Predictions of a model fitted to DFT for real and hypothetical materials (not first-principles results):

With ML-r²SCAN + SOC, we obtain for MgGa$_2$Cl$_8$ (space group C2/c) a VB spin splitting of 0.0 meV.
Calculations on BiNS$_2$Cl$_6$ (space group P2$_1$/m) with ML-r²SCAN + SOC yield a VB spin splitting of 0.0 meV.